Cs3Rb2KAs2 (space group P3m1) by ML-DFT-r2SCAN → r2SCAN band gap without spin-orbit coupling 0.35 eV
La8Ir3CdSe4 (space group R-3m) by ML-r2SCAN+rVV10 → D(EF) 0.77 per eV per atom
Ge4ZrRh5 (space group P4/mmm) by ML-DFT-r2SCAN → reflectance at the local minimum of the reflection spectrum 48.4 %
BaV8O18 (space group P2/c) by ML-r2SCAN+U → μ_0M_s 0.154 T